Surrogate-model predictions for possibly hypothetical materials.

ML-r2SCAN gives the (001) surface plane of terbium disilicate in P4₁2₁2, No. 92 (remark: 4f levels left out) a valence band maximum below the vacuum level of 5.8 eV.
ML-r2SCAN+D4 gives the (100) surface of LuGeSe3 in P21 a valence band maximum below the vacuum level of 5.8 eV.
ML-r2SCAN gives the (110) surface of Cs2NaBiCl6 in Fm-3m a valence band maximum below the vacuum level of 6.8 eV.
ML-r2SCAN+rVV10 predicts that the (110) surface of Gd14Cd7S29 in Cmcm has a valence band maximum below the vacuum level of 5.3 eV.